ML-r²SCAN+rVV10 predicts that Ga₆Sn₃Te₄Se₈ (P2₁/c) has a mean lattice thermal conductivity with one isotope of each element at 300 K by the Boltzmann equation in r2SCAN of 0.74 W/(m K).
ML-r²SCAN+rVV10 gives HgCd₄Se₅ (R3m) a mean lattice thermal conductivity with one isotope of each element at 300 K by the Boltzmann equation in r2SCAN of 1.31 W/(m K).
ML-r²SCAN predicts that Zn3CoTaN4 (P21212) (at 300 K) has an isotopically pure lattice thermal conductivity of 6.4 W/(m K).
ML-r²SCAN gives Cd₂B₂O₅ (cadmium pyroborate) (Pc) (temperature: 300) a mean lattice thermal conductivity with one isotope of each element at 300 K by the Boltzmann equation in r2SCAN of 1.89 W/(m K).
ML-r²SCAN gives Sn2O3 (Fdd2) (at 300 K) an isotopically pure lattice thermal conductivity of 8.8 W/(m K).
ML-r²SCAN+rVV10 gives Cs₂ZnVS₄ (Fddd) (temperature: 300) a mean lattice thermal conductivity with one isotope of each element at 300 K by the Boltzmann equation in r2SCAN of 0.91 W/(m K).
ML-r²SCAN gives Ba3ZrF10 (Cmcm) a mean lattice thermal conductivity with one isotope of each element at 300 K by the Boltzmann equation in r2SCAN of 0.99 W/(m K).
ML-r²SCAN+rVV10 gives ZnIn2TeSe3 (P1) (at 300 K) an isotopically pure lattice thermal conductivity of 4.7 W/(m K).